Ba6Mn3InW2O18 (P-42m) by ML-r²SCAN+U => lead of parallel spins over the best other order -5 meV per magnetic atom
Ni3Zn (Pm-3n) by ML-DFT (PBEsol) => Young's modulus 208 GPa
InBiAs2Se8 (I-4) by ML-r²SCAN shifted to the HSE06 gap => direct absorption at 589 nm 10.0 per μm
Ca2ZnScO6 (Fm-3m) by ML-r²SCAN+U => interband ε2 (5 eV) 0.87
amorphous Si61W39 by ML-r2SCAN meta-GGA (remark: a learned potential made the glass) => mean coordination 10.4
Li4ZrBe2CdTe7 (P21) by ML-r²SCAN + SOC => conduction spin splitting coefficient α 0.1248 eV Å
La2AgIn (Pmma) by ML-r2SCAN meta-GGA => hydrostatic bulk modulus 49 GPa
Cs3PrI6 (P42/m) by ML-r²SCAN shifted to the HSE06 gap + SOC => birefringence at 589 nm 0.0112
La5Fe2CoSiN7 (I4/mcm) by ML-r2SCAN meta-GGA => reflectance (550 nm) 30.0 %
Sr2Zn2OsRuF12 (Pca21) by ML-r²SCAN shifted to the HSE06 gap => refractive index at 589 nm 1.67
CaMoAl (P4/nmm) by ML-r2SCAN meta-GGA => interband ε2 (3 eV) 13.9
Y3ScP4 (Cmmm) by ML-r2SCAN meta-GGA => daylight through a 10 nm film 38.5 %